At the ML-HSE06 level, tetragonal Cd3 Hg1 Se4 [I-42m, #121] shows a predicted band-gap energy of 1.08 eV.
At the ML-GW (G₀W₀@r²SCAN) level, rhombohedral Ge1 K3 Se7 Si1 Sn1 [R-3m, #166] shows a predicted band-gap energy of 1.27 eV.
At the ML-HSE06 level, rhombohedral Ag1 K1 O2 Tm1 [R-3m, #166] (remark: 4f levels left out) shows a predicted band-gap energy of 0.00 eV.
According to ML-HSE06, tetragonal Cu1 Ho2 O4 [I4/mmm, #139] (remark: 4f levels left out) has a predicted band-gap energy of 2.41 eV.
At the ML-HSE06 level, tetragonal As1 La1 O4 Sr4 [P42/m, #84] shows a predicted band-gap energy of 1.64 eV.
According to an ML model of an optimally tuned hybrid with spin-orbit coupling, rhombohedral Li12 N6 U1 [R-3, #148] has a predicted band-gap energy of 3.09 eV.
According to ML-HSE06, orthorhombic Bi1 O7 Y3 [C2221, #20] has a predicted band-gap energy of 2.93 eV.
At the ML-HSE06 level, cubic Cu6 Se8 V1 W1 [F-43m, #216] shows a predicted band-gap energy of 0.27 eV.
According to ML-HSE06, In3As5O12 [I-43m] has a predicted band-gap energy of 3.91 eV.
According to ML-HSE06, tetragonal Al5 Ca5 Co1 Mn1 Zn3 [P4/mmm, #123] has a predicted band-gap energy of 0.00 eV.
According to ML-HSE06, triclinic C16H20N2OS [P-1, #2] has a predicted band-gap energy of 3.94 eV.
At the ML-GW (G₀W₀@r²SCAN) level, monoclinic Ba3 Co1 Hg3 O9 Tc1 [C2/m, #12] shows a predicted band-gap energy of 1.23 eV.